Formula & Symmetry & Functional & Result \\
\hline
Ca2YAgS4 & P2/m & ML-hybrid DFT (HSE06) & electronic part of the relative permittivity (εel) 5.35 \\
orthorhombic Hf1 Mo2 O8 & Pmn21 & ML-hybrid DFT (HSE06) & electronic part of the relative permittivity (εel) 3.33 \\
trigonal F1 La1 Mg1 P2 & P3m1 & ML-hybrid DFT (HSE06) & electronic part of the relative permittivity (εel) 7.07 \\
monoclinic Ba8 Ca16 Ge7 Pb1 S32 & C2 & ML-DFT (r2SCAN) & ε∞ (r2SCAN) 5.48 \\
tetragonal Mg5 S1 Te4 & I-4m2 & ML-DFT (r2SCAN) & ε∞ (r2SCAN) 4.78 \\
monoclinic Ag1 O5 V1 Zr1 & C2/c & ML-hybrid DFT (HSE06) & electronic part of the relative permittivity (εel) 4.20 \\
monoclinic Cd2 Se3 Zn1 & Cc & ML-r2SCAN and r2SCAN+rVV10 & electronic part of the relative permittivity (εel) 6.53 \\
trigonal Ga2 Mg2 S4 Se1 & P-3m1 & ML-hybrid DFT (HSE06) & electronic part of the relative permittivity (εel) 5.29 \\
hexagonal As2 Hf1 O8 Sr1 & P-6 & ML-DFT (r2SCAN) & ε∞ (r2SCAN) 3.09 \\
tetragonal P2 S8 Zn3 & P-4n2 & ML-hybrid DFT (HSE06) & electronic part of the relative permittivity (εel) 4.95 \\
tetragonal Ba1 F6 Pb1 Zn1 & P4/nmm & ML-hybrid DFT (HSE06) & electronic part of the relative permittivity (εel) 2.66 \\
hexagonal As1 K1 Sr1 & P-62m & ML-r2SCAN and r2SCAN+rVV10 & electronic part of the relative permittivity (εel) 6.53 \\
orthorhombic Ba1 Cu1 P3 Sn2 & P212121 & ML-DFT (r2SCAN) & electronic part of the relative permittivity (εel) 12.8 \\
orthorhombic Al2 In1 O6 Y1 & Pmc21 & ML-DFT (r2SCAN) & ε∞ (r2SCAN) 3.89 \\
monoclinic F26 Ge6 Sc1 Ta1 Zn3 & P21/c & ML-DFT (r2SCAN) & ε∞ (r2SCAN) 2.54 \\
trigonal Mn1 O6 Te1 Tm1 & P-31c & ML-hybrid DFT (HSE06) & electronic part of the relative permittivity (εel) 4.05 \\